The numbers that follow are not calculations or measurements: all are machine-learned estimates of what the specified method would give. Some random noise has been added.

Entry for the N interstitial and the Ca_Si substitutional defect in adjacent positions in the Si (Fd-3m) lattice: ML-HSE06 defect binding energy (pair and separate parts all uncharged, positive means bound) = 2.4 eV.
As for a complex of the Na_Si substitutional defect and Mo substituting for Si at nearest-neighbour separation in Si (Fd-3m), the pair stabilization energy (energy saved by combining two neutral defects into a neutral complex) with ML-HSE06 comes out at 1.70 eV.
Next is one Li atom in an interstitial position attached to the vacancy-dopant cluster Sn3V in Ge (remark: all defects neutral), where ML-HSE06 puts the binding energy of the added interstitial at about 0.85 eV.
As for an interface between HfGa3 and Si(110) containing a single Pd interstitial (remark: an idealized interface), the dopant segregation energy (best interface site relative to the semiconductor interior, negative if the interface is preferred) with ML-r2SCAN comes out at -1.5 eV.
For reference, the ML-r2SCAN segregation energy (energy change on moving the dopant from inside the semiconductor to its most stable interface site) for a single Sn atom replacing Si in the interfacial region of Nb3Au2/SiGe(110) (remark: an idealized interface) is -0.61 eV.
Modelling the P_N substitutional defect paired with one Ti atom in an interstitial position at nearest-neighbour distance in AlN (P63mc) with ML-HSE06, one finds that the defect-pair binding energy (all species neutral, positive for attraction) is 1.6 eV.
We consider one Ta atom in an interstitial position held at a vacancy whose nearest neighbours include three Te in silicon, for which the ML-HSE06 interstitial trapping energy (energy before capture minus energy after, neutral charge states throughout) is about 1.1 eV.
The predicted defect-defect binding energy for the 1NN complex of an interstitial Ag atom with Cd substituting for Ge in SiGe, ordered as zinc blende (the real alloy is random) (remark: all defects neutral), using ML-HSE06, is 1.8 eV.
For reference, the ML-r2SCAN relaxed adhesion energy (work per area to split the interface, minimized over which surface keeps the impurity) for the Pd(111)-on-Mo2C(111) (ζ-Fe2N structure) interface carrying Si at a coverage of 0.53 ML (remark: not checked against measurements) is 2.4 J/m².
ML-HSE06 | Mo at an interstitial site and the Cu interstitial on neighbouring sites in 4H-SiC | binding energy (cost of moving the two defects far apart, all species neutral) | 1.23 eV
The relaxed work of separation (cost per unit area of detaching the film, with the impurity on the more favourable face) obtained with ML-r2SCAN+rVV10 for TiAl(101) in contact with TaN-ended ε-Fe2N-type Ta2N(11-21) across an interface containing 5.9e14 atoms/cm² of S (remark: this method has passed no lab check, and failed one on pairs that react) is 1.44 J/m².
The predicted relaxed adhesion energy (work per area to split the interface, minimized over which surface keeps the impurity) for the Al(111)/CrB-type VB(101) interface with Al at an areal density of 2.2 nm^-2 (remark: not checked against measurements), using ML-r2SCAN, is 2.8 J/m2.
The neutral complex binding energy for N occupying one Si site adjacent to Nb on the Ge sublattice in SiGe, ordered as zinc blende (the real alloy is random), according to ML-HSE06, is 1.9 eV.
The table lists the ML-r2SCAN bulk-to-interface segregation energy for the Cr interstitial at the Si(001) face beneath a layer of amorphous Hf0.6Mg0.4O1.6 (remark: an idealized interface; a learned potential made the glass) as 0.2 eV.
[ML-HSE06] The binding energy for a pair of adjacent defects in In2O3 (Ia-3) comprising the P-on-O substitution and Br at a site normally held by O (remark: all defects neutral) is 0.7 eV.
The entry for one Hf atom in an interstitial position sitting between the Li film and the Si(111) surface (remark: an idealized interface) records the ML-r2SCAN dopant segregation energy (positive if the dopant prefers the semiconductor interior to every interface site) as -0.5 eV.
Property: pairwise binding energy; system: a complex of a vacancy on the Si sublattice and the S-on-Ge substitution at nearest-neighbour separation in SiGe (F-43m) (remark: all defects neutral); ML-HSE06 value: 2.49 eV.
System: Ga(010) deposited over an amount of P equivalent to 0.57 ML on WSi-ended W5Si3-type W5Si3(110) (remark: not checked against measurements); functional: ML-r2SCAN; relaxed work of separation (impurity left on the energetically preferred surface): 1.5 J/m².
